Estimates from a network trained on simulations (not calculations).

crystal	symmetry	functional	polaronic hole mass [m₀]
Sm2Ti2O7	P21	ML-r²SCAN	9
Y4Te5S	Cm	ML-r2SCAN+rVV10 and r2SCAN	0.5
Ge1 Li2 S4 Sr1	P$\bar{6}$m2, No. 187	ML-r²SCAN	1.6
Ag2 Ga1 In1 S3 Se1	C2, No. 5	ML-r²SCAN	0.7
ordered Ga$_{0.75}$In$_{0.25}$P	I$\bar{4}$2m, No. 121	ML-r²SCAN	0.4
silver magnesium aluminum oxide (AgMg$_2$AlO$_4$)	I$\bar{4}$2m, No. 121	ML-r²SCAN	10
Sr6Li4Mo3Se3O23	Cm	ML-r²SCAN	18
P2 Pb1 Se6	R3, No. 146	ML-r2SCAN+rVV10 and r2SCAN	1.5